Rough figures, taken from calculations and perturbed at random

Formula & Space group & Case & Functional & Remark & Result \\
\hline
ZnO & P63mc & B migration by the interstitial mechanism, wurtzite, charge +3 & approximate HSE06 & - & migration barrier in the (0 0 1) plane 1.46 eV \\
4H-SiC & P63mc & B on Si's site next to Mg on Si's site & approximate HSE06 & B_Si–Mg_Si can rearrange into a lower defect & (−2/−3) level relative to the valence band maximum 2.52 eV \\
SiGe & F-43m & Mg migration by the interstitial mechanism, ordered zinc-blende, charge +2 & approximate r2SCAN & - & 3D migration energy barrier E_m 0.91 eV \\
ferroelectric orthorhombic HfO2 & - & N_O-Ti_Hf associate & approximate HSE06 & the host may rearrange around N_O–Ti_Hf(+5); the host may rearrange around N_O(+7); N_O(+7) may not be converged; the host may rearrange around Ti_Hf(+2) & E_b for Fermi level at the host's own trapped hole's level (energy released on pairing) 0.98 eV \\
cuprite (Cu2O) & - & N_O-Zn_Cu associate & approximate HSE06 & - & E_b for neutral defects (energy released on pairing) 1.8 eV \\
CaF2 & Fm-3m & interstitial F next to interstitial F & approximate HSE06 & the host may rearrange around F_i(+1) & E_b for Fermi level at the host's own trapped hole's level (energy released on pairing) 0.33 eV \\
zinc-blende GaAs & F-43m & Se on As's site next to a vacancy of Ga & approximate HSE06 & v_Ga can rearrange into a lower defect & E_b for E_F = E_v + E_g/2 (energy released on pairing) 1.66 eV \\
hexagonal GeO2 & - & Hf_Ge-H_i associate & approximate HSE06 & - & E_b for neutral defects (energy released on pairing) -0.07 eV \\
zinc-blende ZnS & F-43m & v_S center & approximate HSE06 & - & (0/−1) level relative to the valence band maximum 2.55 eV \\
rutile (TiO2) & - & F_O center & approximate HSE06 & sensitive to the host's soft mode & (+1/0) level's depth below the conduction band minimum -0.02 eV \\
alpha-Al2O3 & R-3c & C on Al's site next to Ca on Al's site & approximate HSE06 & - & (−2/−3) level relative to the valence band maximum 6.34 eV \\
beta-Si3N4 & P63/m & C_Si-v_Si associate & approximate HSE06 & the host may rearrange around C_Si–v_Si(-2); C_Si–v_Si(-4) may not be converged; C_Si–v_Si can rearrange into a lower defect & (−2/−4) level's depth below the conduction band minimum 2.6 eV \\